# Predictions of a model fitted to DFT for materials that may not exist

InTi₂N₂F₂ [No. 47]
functional: ML-PBEsol
E-modulus: 131 GPa

La₅Nb₃Ba₂ [No. 72]
functional: ML-r2SCAN
reflectivity (450 nm): 58.3 %

Mg2BeSb2 [P3m1]
functional: ML-r2SCAN
max. energy harvesting FoM: 2.51 GPa

Sc₄Y₃La₉Sb₈ [No. 139]
functional: ML-r2SCAN+rVV10
interband contribution to ε2 at 2 eV: 9.9

CuCoZrSi₂ [No. 119]
functional: ML-r2SCAN
interband contribution to ε2 at 5 eV: 10.8

Cs2PuSe5 [C2]
functional: ML-r2SCAN+rVV10 shifted to the HSE06 gap
direct absorption edge (α = 1 μm⁻¹): 1.19 eV

CrLiSe₂ [No. 160]
functional: ML-r2SCAN shifted to the HSE06 gap
α_direct at λ = 589 nm: 2.9 per μm

YCuZr₂ [No. 123]
functional: ML-r2SCAN
mean interband ε″ (800–2500 nm): 44.5